Learned estimates of DFT results for possibly hypothetical materials (not calculations):

1. junction between InxGa1−xP (x = 0.5) and Al0.25Ga0.75As0.75Sb0.25 on a (001) GaAs substrate: ML-HSE06 + SOC (remark: this method failed a lab check) valence band lineup (first layer measured from the second layer) -0.7 eV
2. Nb6GdCsCl18 (R3, No. 146): ML-r²SCAN+rVV10 electron band mass 17 m_e